Throughout this document, values are a machine-learned model's estimates of what the named functional would produce, not calculations or measurements. Some random noise has been added.

ML-r²SCAN puts the interfacial work of separation for an overlayer of Sr(001) on Ti-ended TiB₂(0001) with Cl at 13.5 atoms per nm² at the buried interface (remark: not checked against measurements) at about 0.5 J/m2.
Modelling a film of Ru(0001) on Hf-ended HfB₂(0001) with H at an areal density of 5.0 nm^-2 at the interface (remark: not checked against measurements) with ML-r²SCAN, one finds that the relaxed work of separation is 4.12 J/m2.
ML-r²SCAN work of separation for CaF₂(111) coated with W(110), with 1.3e15 atoms/cm² of F at the boundary (remark: not checked against measurements): 0.00 J/m2.
For the interface between In(101) and C-ended W₂C(110) containing B at a dose of 6.3e14 cm^-2 (remark: not checked against measurements), we find the ML-r²SCAN relaxed film-substrate work of separation to be 1.12 J/m2.
If ML-r²SCAN is used for NbC(001) coated with Mo(110), with a sheet density of 3.0e14 Al atoms per cm² at the boundary (remark: not checked against measurements), the resulting relaxed adhesion energy (work per area to split the interface, minimized over which surface keeps the impurity) is 2.33 J/m2.
We consider the Os(0001)/ε-TaN-structured TaN(101̄1) stack with an amount of Zr equivalent to 0.12 ML between the layers (remark: this method has passed no lab check, and failed one on pairs that react), for which the ML-r2SCAN+rVV10 relaxed film-substrate work of separation is 2.8 J/m2.
For reference, the ML-r²SCAN relaxed separation work (lower of the values for leaving the impurity on the film or on the substrate) for the interface between Ru(0001) and LaAlO₃(101̄0) containing C at an areal density of 7.9 nm^-2 (remark: not checked against measurements) is 1.13 J/m2.
